Estimates from a network trained on simulations for real and hypothetical materials (not first-principles results):

ML-r2SCAN run on amorphous hafnium-cobalt-boron-phosphorus (65 at.% Hf, 18 at.% Co, 12 at.% B and 5 at.% P) (remark: a learned potential made the glass) finished: formation energy = -0.26 eV/atom
ML-HSE06 run on Cu2WSO3 (C2) finished: estimated band gap = 2.37 eV
ML-HSE06 run on TlHf2S4 (P21/m) finished: estimated band gap = 0.00 eV
ML-r2SCAN run on Ca3V2Ni13 (R-3m) finished: shear modulus = 67 GPa
ML-r2SCAN run on crystalline Hf/a-HfSiO4 stack (remark: a learned potential made the glass) finished: unrelaxed work of separation = 3.13 J/m²
ML-r2SCAN run on Cr8Pt (I4/mmm), (301) surface finished: work function = 4.67 eV
ML-r2SCAN+rVV10 run on melt-quenched amorphous C:H (25 at.% H, 3.125 g/cm3) (remark: a learned potential made the glass) finished: Young's modulus = 682 GPa
ML-HSE06+SOC run on MgS/Si on Ge(110) (remark: this method failed a lab check) finished: electron barrier from the first layer into the second = -0.66 eV
ML-r2SCAN run on Ir4Ge3Sb6Te3 (R-3), at 300 K finished: isotopically pure lattice thermal conductivity = 7.4 W/(m K)
ML-r2SCAN run on Mn8Nb3Si2 (C2/m) finished: estimated band gap = 0.00 eV
ML-r2SCAN+rVV10 run on Sc2SbP (R-3m) finished: formation energy = -1.39 eV per atom
ML-r2SCAN run on Rh6AlIn (P4/mmm), (001) surface finished: surface energy = 1.95 J/m²
ML-r2SCAN run on V6FePt (P-42m), (001) surface finished: work function = 4.15 eV
ML-r2SCAN run on CaPt5Ga (P4/mmm), point defect V_Pt^{0}, Pt-rich finished: formation energy = 0.70 eV
ML-r2SCAN run on melt-quenched amorphous Ti/La-doped ZrO2 (15 cation % Ti and 9 cation % La) (remark: a learned potential made the glass) finished: static dielectric constant = 24.5
ML-r2SCAN run on PrRhAl2 (Cmcm), (112) surface finished: surface energy = 1.28 J/m²
ML-r2SCAN run on BaSnSb2S6 (P21/c), Sb and Ba on each other's sites, charge: 0 finished: energy to exchange two nearby atoms = 1.08 eV
ML-r2SCAN run on Sc7Co2Si8C2 (Cmce) finished: formation energy = -0.75 eV per atom
ML-r2SCAN+rVV10 run on trigonal Te(10-10) covered by tetragonal Mn3Ga(001), lattice match 2 (remark: this method failed a lab check) finished: work of separation = 2.25 J/m²
ML-r2SCAN run on LaGa3O6 (P21/c), (100) surface finished: ionization energy = 6.26 eV
ML-r2SCAN run on Zr7B8N3 (R-3m), (01-12) surface finished: surface energy = 2.71 J/m²
ML-r2SCAN run on NaCu2Se2 (P-4m2) finished: phonon-limited resistivity at 300 K = 43.4 μΩ cm
ML-HSE06 run on La2P3N7 (P-421m) finished: electronic permittivity = 4.91
an ML model of a dielectric-dependent hybrid+SOC run on BaHf0.75Ti0.25O3/PbTi0.5Ge0.5O3 on YInO3(001) (remark: this method failed a lab check) finished: electron barrier from the first layer into the second = -0.32 eV